Surrogate-model predictions

{"compound": "Pmmn Cu3Al(100) on Fm-3m Ir(100)", "method": "ML-predicted r2SCAN+rVV10", "interfacial work of separation [J/m2]": 4.88}
{"compound": "hexagonal Ta4AlC3(0001) with a fcc Pt(100) overlayer", "method": "ML-predicted r2SCAN+rVV10", "interfacial work of separation [J/m2]": 6.64}
{"compound": "cubic RbF(100) with a CrB-type NiB(010) overlayer", "method": "ML-predicted r2SCAN+rVV10", "remark": "this method failed a lab check: work of separation", "interfacial work of separation [J/m2]": 0.36}
{"compound": "CsCl-type NdZn(100) with a CrB-type NiB(010) overlayer", "method": "ML-predicted r2SCAN+rVV10", "interfacial work of separation [J/m2]": 2.77}
{"compound": "Pnma Ca2Ge(001) on Ama2 Sr2SnS4(010)", "method": "ML-predicted r2SCAN+rVV10", "interfacial work of separation [J/m2]": 1.31}
{"compound": "interface between Y(0001) and TiN(001)", "method": "ML-predicted r2SCAN+rVV10", "remark": "this method has passed no lab check, and failed one on pairs that react", "interfacial work of separation [J/m2]": 2.22}
{"compound": "Im-3m Cs(100) on I4/mmm Rb2CaH4(001)", "method": "ML-predicted r2SCAN+rVV10", "remark": "this method failed a lab check: work of separation", "interfacial work of separation [J/m2]": 0.16}
{"compound": "tetragonal WSi2(110) with a cubic MgAu(110) overlayer", "method": "ML-predicted r2SCAN+rVV10", "interfacial work of separation [J/m2]": 2.33}
{"compound": "cubic VH2(111) with a bcc Na(110) overlayer", "method": "ML-predicted r2SCAN+rVV10", "interfacial work of separation [J/m2]": 0.91}
{"compound": "cubic LaPb3(110) with a cubic YPd3(111) overlayer", "method": "ML-predicted r2SCAN+rVV10", "interfacial work of separation [J/m2]": 2.16}
{"compound": "Fm-3m CaF2(110) on Pnma GdGaO3(001)", "method": "ML-predicted r2SCAN+rVV10", "interfacial work of separation [J/m2]": 1.55}
{"compound": "P-4m2 CdZnTe2(112) [zincblende (110)] on Fm-3m Cs2GeF6(110)", "method": "ML-predicted r2SCAN+rVV10", "interfacial work of separation [J/m2]": 0.28}
{"compound": "hexagonal NbN(10-11) with a cubic TiN(100) overlayer", "method": "ML-predicted r2SCAN+rVV10", "interfacial work of separation [J/m2]": 2.63}
{"compound": "TiSi2-type RuAl2(001) with a fcc Rh(111) overlayer", "method": "ML-predicted r2SCAN+rVV10", "remark": "this method failed a lab check: work of separation", "interfacial work of separation [J/m2]": 5}
{"compound": "4H-CdBr2(0001) with a cubic Ag2O(100) overlayer", "method": "ML-predicted r2SCAN+rVV10", "interfacial work of separation [J/m2]": 0.43}
{"compound": "cubic GeTe(100) with a tetragonal V8N(110) overlayer", "method": "ML-predicted r2SCAN+rVV10", "remark": "this method failed a lab check: work of separation", "interfacial work of separation [J/m2]": 3.46}
{"compound": "I41md TaAs(001) on Cmcm Gd3NbO7(010)", "method": "ML-predicted r2SCAN+rVV10", "remark": "this method failed a lab check: work of separation", "interfacial work of separation [J/m2]": 1.43}
{"compound": "cubic AcH2(111) with a hexagonal MnAs(10-11) overlayer", "method": "ML-predicted r2SCAN+rVV10", "interfacial work of separation [J/m2]": 1.62}
{"compound": "cubic Ag3PO4(110) with a cubic KCl(110) overlayer", "method": "ML-predicted r2SCAN+rVV10", "interfacial work of separation [J/m2]": 0.72}
{"compound": "cubic BaS(100) with a cubic TbNiSb(100) overlayer", "method": "ML-predicted r2SCAN+rVV10", "interfacial work of separation [J/m2]": 1.26}
{"compound": "Pm-3m Cu3Au(111) on P-6c2 BaTiSi3O9(0001)", "method": "ML-predicted r2SCAN+rVV10", "remark": "this method failed a lab check: work of separation", "interfacial work of separation [J/m2]": 0.98}
{"compound": "Rh(001) on Ti-ended Ti5Si3(0001) (Mn5Si3 structure)", "method": "ML-predicted r2SCAN+rVV10", "remark": "this method has passed no lab check, and failed one on pairs that react", "interfacial work of separation [J/m2]": 5.59}
{"compound": "fcc Ac(100) with an orthorhombic YSi(111) overlayer", "method": "ML-predicted r2SCAN+rVV10", "interfacial work of separation [J/m2]": 1.57}
{"compound": "rhombohedral KLaTe2(0001) with a rhombohedral SrSn2As2(0001) overlayer", "method": "ML-predicted r2SCAN+rVV10", "remark": "this method failed a lab check: work of separation", "interfacial work of separation [J/m2]": 0.25}
{"compound": "cubic RbCl(100) with a fcc Cu(111) overlayer", "method": "ML-predicted r2SCAN+rVV10", "remark": "this method failed a lab check: work of separation", "interfacial work of separation [J/m2]": 0.34}
{"compound": "rhombohedral BaSnF6(11-20) with a D0a TaNi3(001) overlayer", "method": "ML-predicted r2SCAN+rVV10", "remark": "this method failed a lab check: work of separation", "interfacial work of separation [J/m2]": 0.54}
{"compound": "monoclinic MoO2(010) with a C15 ZrW2(111) overlayer", "method": "ML-predicted r2SCAN+rVV10", "interfacial work of separation [J/m2]": 4.78}
{"compound": "tetragonal Ba3In2O6(001) with a L21 Co2MnAl(100) overlayer", "method": "ML-predicted r2SCAN+rVV10", "remark": "this method failed a lab check: work of separation", "interfacial work of separation [J/m2]": 1.65}
{"compound": "P42/mnm CoF2(100) on Fd-3m CoAl2O4(110)", "method": "ML-predicted r2SCAN+rVV10", "interfacial work of separation [J/m2]": 1.51}
{"compound": "Cmcm YSi(111) on P-3m1 Co2AlSi2(0001)", "method": "ML-predicted r2SCAN+rVV10", "interfacial work of separation [J/m2]": 2.56}
{"compound": "Pnma PtGe(011) on P63/mcm Nb5N6(10-10)", "method": "ML-predicted r2SCAN+rVV10", "interfacial work of separation [J/m2]": 2.58}
{"compound": "tetragonal Y2BiO2(001) with a tetragonal CrO2(100) overlayer", "method": "ML-predicted r2SCAN+rVV10", "interfacial work of separation [J/m2]": 3.43}